Surrogate-model predictions for known or invented materials

Compound, Functional, Density ρ [g/cm^3]
a-Si74As26 (at.%), an ML model of a learned potential, 3.8
a-Ga41Sb8Se51 (at.%), an ML model of a learned potential, 4.8
amorphous Sb13As2Te53S32, an ML model of a learned potential, 5.0
a-Si0.53Y0.47O1.135N0.42, an ML model of a learned potential, 4.0
a-(SiO2)0.69(TiO2)0.31, an ML model of a learned potential, 2.5
a-(SiO2)0.592(La2O3)0.275(Sc2O3)0.134, an ML model of a learned potential, 4.4
amorphous As40Ga9Ge5S21Se25, an ML model of a learned potential, 4.0
a-Si0.87Y0.13O1.48N0.303, an ML model of a learned potential, 2.8